orthorhombic Sb₂Ga₄O₉ (Pbam, orthorhombic), (001) slab, from the bulk band edges by ML-DFT-r2SCAN -> ionization potential 5.66 eV
tetragonal Ag₂GaAlSe₄ (I4̄, tetragonal) by ML-DFT-r2SCAN -> average LTC at 300 K excluding isotope scattering, from r2SCAN Boltzmann transport calculations 0.69 W/mK
orthorhombic Sr₃As₆S₂Br₂O₁₃ (Pnma, orthorhombic) by ML-r2SCAN+rVV10 -> predicted band gap 3.39 eV
monoclinic BiNbO₄ (C2/c, monoclinic), nitrogen-on-oxygen substitution (N_O) by ML-r2SCAN with HSE06 band edges (remark: further charges may be stable) -> E(0/-) - E_VBM 1.11 eV
HfVSi2Se2 (P4mm), (100) surface by ML-DFT-r2SCAN -> WF 4.74 eV
tetragonal BeHgSi₂As₄ (I4̄, tetragonal) by ML-DD-r2SCANH with spin-orbit coupling -> predicted band gap 1.56 eV
cubic In₂₈Fe₉Ni₃ (Im3̄m, cubic) by ML-DFT-r2SCAN -> heat of formation 0.05 eV/atom
a-Ta₀.₆Ge₀.₄O₁.₆₇N₀.₄₂ deposited on GaN by ML-r2SCAN with hybrid band edges (remark: a learned potential made the glass; this method failed a lab check) -> conduction-edge offset (barrier for electrons) 1.07 eV